crystal & space group & case & functional & remark & result \\
\hline
zinc telluride(10-10) surface & P63mc, No. 186 & from the bulk band edges & ML-hybrid DFT (HSE06) & - & ionisation energy 5.63 eV \\
AuTiF8 & P-1, No. 2 & - & ML-r²SCAN+rVV10 & - & G 11.7 GPa \\
Sr3Mg2In7(0001) surface & R-3m, No. 166 & - & ML-DFT (r2SCAN) & - & surface energy γ 0.61 J/m² \\
CsFrNaBi & P-3m1 & - & ML-r²SCAN+rVV10 & - & ΔHf -0.49 eV/atom \\
In0.625Al0.375As/Hg0.1875Zn0.8125Se0.625Te0.375 on InP(001) & - & - & ML-HSE06+SOC & this method failed a lab check & conduction-band offset (Hg0.1875Zn0.8125Se0.625Te0.375 minus In0.625Al0.375As) 0.06 eV \\
BaCa5O6 & C2/m, No. 12 & point defect Ba_Ca, in the growth that favours it most & ML-r²SCAN with HSE06 band edges & further charges may be stable & formation energy with the Fermi level at midgap 0.63 eV \\
Sm3Au3Bi4 & I-43d, No. 220 & point defect Sn_Bi & ML-r²SCAN+rVV10 with HSE06 band edges & further charges may be stable; 4f levels left out & acceptor ionization energy (0/−) 0.03 eV \\
KTaO3/LaAl0.5Sc0.5O3 interface (substrate: La0.5Y0.5ScO3(001)) & - & - & an ML model of a dielectric-dependent hybrid+SOC & this method failed a lab check & conduction-band offset (LaAl0.5Sc0.5O3 minus KTaO3) 2.61 eV \\
CsKZn2As2 & P-3m1, No. 164 & - & ML-r²SCAN+rVV10 & - & electron effective mass 0.118 m0 \\
MoSi2(110)/1L WSe2 junction & - & - & ML-r²SCAN+rVV10 with HSE06 band edges & this method failed a lab check & n-type Schottky barrier height 0.58 eV \\
CePu4O10 & Pmm2, No. 25 & - & ML-r²SCAN+U and HSE06 & - & ε(0) 23.4 \\
C5H9BCl3CuNO3 & Cc, No. 9 & chlorine vacancy (V_Cl) diffusion, ion charge: 2, path: the easiest & ML-HSE06 on a learned potential's paths & - & migration energy ΔEm 0.75 eV \\